Predictions of a model fitted to DFT.

tetragonal Ag3Ca2Ba (No. 123) by ML-r²SCAN => permittivity at 633 nm (ε1) -0.3
tetragonal ordered Mg0.3Hg0.7 (No. 107) by ML-r²SCAN => permittivity at 633 nm (ε1) -26.7
hexagonal Ga5IrLa3 (No. 189) by ML-r²SCAN => permittivity at 633 nm (ε1) 4.4
Pd6BiSb (Pmma) by ML-r²SCAN => permittivity at 633 nm (ε1) -5.5
orthorhombic Cu2BSe3 (No. 36) by ML-r²SCAN => permittivity at 633 nm (ε1) 2.6
tetragonal In3Zn4AgBa2 (No. 115) by ML-r²SCAN => permittivity at 633 nm (ε1) -7.0
Ti2Cu5Ge (Pbam) by ML-r²SCAN => permittivity at 633 nm (ε1) 0.4
rhombohedral AuSc2Lu2F3 (No. 166) by ML-r²SCAN => permittivity at 633 nm (ε1) 0.0
tetragonal RaRhHf2 (No. 123) by ML-r²SCAN => permittivity at 633 nm (ε1) -0.3
tetragonal Au5MgSb (No. 123) by ML-r²SCAN => permittivity at 633 nm (ε1) -18.9
orthorhombic Sn2GeTe3 (No. 71) by ML-r²SCAN+rVV10 => permittivity at 633 nm (ε1) -25.3
SrCa2MgGe4 (R-3m) by ML-r²SCAN => permittivity at 633 nm (ε1) 8.6
cubic IrNi3 (No. 221) by ML-r²SCAN => permittivity at 633 nm (ε1) -17.1
Mg2Ir3CoZn4 (P-4m2) by ML-r²SCAN => permittivity at 633 nm (ε1) -5.8
trigonal FeZn5Zr3Si (No. 164) by ML-r²SCAN => permittivity at 633 nm (ε1) 2.1
rhombohedral Zn6CoPtMg2 (No. 166) by ML-r²SCAN => permittivity at 633 nm (ε1) -2.9